Estimated by a model fitted to DFT

HfO2 [Pca21], N–Li defect pair (N_O–Li_i); surrogate HSE06 (remark: shallow levels aren't counted); transition level ε(2+/0) measured down from the CBM: 4.39 eV
baddeleyite (ZrO2), Be–Ti defect pair (Be_Zr–Ti_Zr); estimated HSE06 (remark: shallow levels aren't counted); transition level ε(0/2-) measured from the VBM: 1.47 eV